{"compound": "La2Pd4ZnAl3", "space_group": "I41/amd", "method": "ML-DFT (r2SCAN)", "bulk modulus [GPa]": 100}
{"compound": "Ta2GaCrO8", "space_group": "P-3m1", "method": "ML-DFT (r2SCAN)", "remark": "without LO-TO splitting", "highest-frequency Γ mode without LO–TO splitting [1/cm]": 905}
{"compound": "CrBi24Sb7Te48", "space_group": "Cm, #8", "method": "ML-r2SCAN+rVV10", "average electron effective mass [m_e]": 0.96}
{"compound": "Mo2NiO6", "space_group": "Cc, #9", "method": "ML-r2SCAN+U and PBEsol+U", "static k value": 26.6}
{"compound": "In0.6875Ga0.3125As0.8125P0.1875–HgS1−xTex (x = 0.1875) heterointerface, strained to In0.3125Al0.6875As0.875P0.125 (001)", "method": "ML-HSE06 with spin–orbit coupling", "remark": "this method failed a lab check", "CBM of the second layer relative to the first layer [eV]": -0.70}
{"compound": "CoCr3As4", "space_group": "Pm, #6", "method": "ML-DFT (r2SCAN)", "bulk modulus [GPa]": 87}
{"compound": "Ti2AlC–InAlAs2(110) interface", "method": "ML-DFT (r2SCAN)", "interface energy [J/m2]": 0.24}
{"compound": "ThAgTl2Br6", "space_group": "Ibca, #73", "method": "ML-r2SCAN+U+rVV10", "hole mass [m_e]": 2.04}
{"compound": "amorphous C60H40 at 1.951 g/cm³", "method": "ML-r2SCAN+rVV10", "remark": "a learned potential made the glass", "tensile modulus [GPa]": 158}
{"compound": "ML MoS2 supported on Ga(010)", "method": "ML-r2SCAN+rVV10", "work of adhesion W_adh for rigid separation [J/m2]": 0.53}
{"compound": "Fm-3m PbTe(110) on Fm-3m CaF2(110)", "method": "ML-r2SCAN+rVV10 with HSE06 band edges", "VBM of the film relative to the substrate [eV]": 5.02}
{"compound": "ML WSSe (S side down) supported on TiS2", "method": "ML-r2SCAN+rVV10 with HSE06 band edges", "remark": "this method failed a lab check", "ΦBn [eV]": 1.69}
{"compound": "Ba3OS2", "space_group": "P-3m1", "method": "ML-r2SCAN+rVV10", "remark": "without LO-TO splitting", "highest-frequency Γ mode without LO–TO splitting [1/cm]": 301}
{"compound": "Ni2Ta3Hf", "space_group": "Fmm2, #42", "method": "ML-DFT (r2SCAN)", "bulk modulus [GPa]": 206}
{"compound": "Mo2Te3", "space_group": "P21/m", "method": "ML-r2SCAN, quasi-harmonic to first order", "mean linear thermal expansion coefficient at 300 K from r2SCAN [×10⁻⁶ K⁻¹]": 12.0}
{"compound": "ZnAl2SiP4", "space_group": "I-43m", "method": "ML-DFT (r2SCAN)", "optical permittivity ε_opt": 8.3}